Estimates, from a fitted model

Each compound, then its ML-estimated high-frequency dielectric constant
Yb2FeSe4: 7.9
Zn0.1Cd2.9P2: 13.1
Cu2Mo3C2N10: 7.6
Y4SnTe4: 11.5
BiAsTeO2: 14.5
Cd0.98Zn0.02As2: 11.3
Pb0.45Sn0.55Te: 40.5
Ce2SN2: 9.2
Ni0.61Co0.39O: 5.2
HFe(SeO4)2: 3.49
P2MgGe: 8.2
Cu0.94Co0.06Cl2O6: 2.92
Rb0.9Li0.1NbO3: 4.05
La6WO12: 4.21
RbFe(CrO4)2 (P-3m1): 4.21
MgSe3O10: 2.94
ZrS0.4O1.6: 5.5
Lu2BP3O12 (P63/m): 2.76
Sr0.98Ba0.02S: 4.27
Cr2Se4Ni (C2/m): 15.0
LiYGeO4: 3.23
BaPrBiO4: 4.96
SiBBr7: 3.30
Ga0.8In0.2P: 9.1